Machine-learning estimates, not calculations

Q: What does estimated HSE06 give for the Na-vacancy pair (Na_Hf–V_O) in o-hafnium(IV) oxide [Pca2_1]?
A: The pairing energy ((Na_Hf-V_O)^-2 formed from Na_Hf^-3 + V_O^+1, positive = bound) is 1.42 eV.

Task: estimate the ML-predicted r2SCAN result for diffusion of C-site vanadium via C vacancies in carborundum [P6_3mc] (4H, net charge 0).
Answer: migration barrier 4.88 eV